Predictions of a model fitted to DFT.

Within ML-DFT-r2SCAN, a neutral Ni vacancy in Ni12La3Zn (P4/mmm, #123) is found to have a net moment change per monovacancy (ΔM_vac) of -0.249 μB. A neutral N vacancy in RuTa11N12 (R32, #155) was studied in ML-DFT-r2SCAN, where its net moment change per monovacancy (ΔM_vac) equals 0.001 μB. A neutral Sr vacancy in SrGaIn (Pnma, #62) was studied in ML-DFT-r2SCAN, where its net moment change per monovacancy (ΔM_vac) equals 0.001 μB. Within ML-DFT-HSE06, a neutral O vacancy in Cs2TiW2MoO12 (C2/m) is found to have a net moment change per monovacancy (ΔM_vac) of 0.242 μB.